Output of a DFT surrogate for materials that may not exist (not simulated directly).

We ran ML-r2SCAN+rVV10 shifted to the HSE06 gap on CuPdBr<sub>4</sub> (C2/c, #15) and found that its energy at which direct absorption first reaches 1 per micrometre is 1.92 eV.
When Ca<sub>4</sub>HfSn<sub>3</sub>Ge<sub>3</sub> (Pmm2, #25) is calculated with ML-r2SCAN meta-GGA, the unscreened Drude plasma frequency ħω_p is 3.42 eV.